Estimates, from a fitted model

ML-estimated dielectric constant:
GaAs0.87Bi0.13, 15.3
Ba2LaSb3Te9, 41.4
Ba3InCo3O9, 16.4
F [Cmce, #64], 2.69
Mg6AlP5O20, 6.2
Gd2GaTaO7, 25.4
Co2Sm0.99La0.01NbO6, 21.7
B0.059Li3O4.089Sb0.92Ta0.08, 11.3
Sr5Ta3.49Nb0.51O15, 33.9
Cd0.82Sn0.18Se [Fm-3m], 34.6
LaO12Sb3Sr3, 14.8
Rb2Hg2W3O12, 14.1
GeV3NbS8, 15.1
Sr3Ag18Bi4I2O17, 13.7
V3Co6Bi3Te2O24, 15.6
K3HoCl6, 6.0
Fe2Pt2O7, 16.6
La0.2Ca0.8MnO3 [Pnma, #62], 31.2
CsNdTa2O7, 46.1
Al0.5In0.5N, 10.2
Ba0.99Sr0.01MnO3 [P63mc, #186], 33.0
CuNiO2, 10.6
In3ReO8, 24.4
La2MnZnNiO7, 20.0